At the ML-r2SCAN shifted to the HSE06 gap level, Ca2AgPuO6 [C2/m, no. 12] shows a real refractive index (589 nm) of 3.03.

At the ML-r2SCAN+rVV10 shifted to the HSE06 gap level, Rb3TaTe2S2 [Fmm2, no. 42] shows a real refractive index (589 nm) of 2.34.

At the ML-r2SCAN+rVV10 shifted to the HSE06 gap level, C14H10O5 [P-1, no. 2] shows a real refractive index (589 nm) of 1.92.

According to ML-r2SCAN+rVV10 shifted to the HSE06 gap, La2Te3Se2S [Cm, no. 8] has a real refractive index (589 nm) of 3.86.